The numbers that follow are not calculations or measurements: all are machine-learned estimates of what the specified method would give. Some random noise has been added.

With the estimated r2SCAN meta-GGA functional, the segregation energy (dopant energy at the best interface site minus that inside the semiconductor) for the a-Al$_2$O$_3$/Si$_3$Ge(001) heterointerface hosting substitutional N (remark: an idealized interface; a learned potential made the glass) works out to about -2.1 eV.
The predicted dopant segregation energy (positive if the dopant prefers the semiconductor interior to every interface site) for the Tm/SiGe(001) interface with one Ru atom in an interstitial position (remark: an idealized interface), using estimated r2SCAN meta-GGA, is -2.4 eV.
With the estimated r2SCAN meta-GGA functional, the interfacial dopant segregation energy for Ta$_2$C (relaxed from COD 8101059) on Si(001) with one C atom in place of a host Si atom at the interface (remark: an idealized interface) works out to about -0.57 eV.
The segregation energy (negative when the best interface site is more stable than a site inside the semiconductor) that estimated r2SCAN meta-GGA assigns to one N atom in an interstitial position placed at the Mo$_3$Ge-on-Ge(001) interface (remark: an idealized interface) is about -2.4 eV.
